Surrogate-model predictions for possibly hypothetical materials (not first-principles results):

According to ML-r²SCAN+rVV10, non-crystalline niobium aluminum oxide (Nb0.56Al0.44O2.06) (remark: a learned potential made the glass) has a formation energy per atom (E_form) of -2.98 eV/atom.
According to ML-RPBE, Zr3TiV8 (20-1) (Cm) has a RPBE ΔE_ads(*H) of -0.91 eV.
At the ML-r2SCAN level, largely disordered Ti3Sb on amorphous HfO2 (remark: a learned potential made the glass) shows an unrelaxed W_sep of 3.17 J m⁻².
At the ML-r²SCAN+rVV10 level, Sn2Ge2Te2SeS (Pmc21) (temperature: 300) shows a Tr(κ_L)/3 of the isotopically pure material at 300 K (BTE, r2SCAN functional) of 1.35 W/(m K).
According to ML-r²SCAN with HSE06's shift, non-crystalline tin gallium zirconium germanium oxide (Sn0.62Ga0.18Zr0.1Ge0.1O1.91) (remark: a learned potential made the glass; this method failed a lab check) has a predicted Tauc gap of 2.79 eV.
At the ML-HSE06+SOC level, GaAs0.5625Sb0.4375/In0.875Ga0.125P on GaSb(001) (remark: this method failed a lab check) shows a conduction-band offset (In0.875Ga0.125P minus GaAs0.5625Sb0.4375) of 0.07 eV.
According to ML-HSE06, Ga2Hf2O7 (I4/mcm) has a predicted band gap of 4.49 eV.
At the ML-r²SCAN+rVV10 level, Sr4SbAsS (I4mm) (remark: without LO-TO splitting) shows a highest-frequency Γ mode without LO–TO splitting of 286 cm⁻¹.